Surrogate-model predictions for possibly hypothetical materials

Within ML-r2SCAN+rVV10 with HSE06 band edges, a cubic Co2MnSi(110)/tetragonal ZnSiAs2(101) Schottky contact (remark: this method failed a lab check) is found to have an n-type Schottky barrier of 1.16 eV.